Machine-learning estimates, not calculations

crystal & functional & remark & work of separation [J/m²] \\
\hline
trigonal Ta$_2$C(0001)/rhombohedral LaAlO$_3$(0001) & ML-predicted r²SCAN+rVV10 & this method failed a lab check: work of separation & 1.25 \\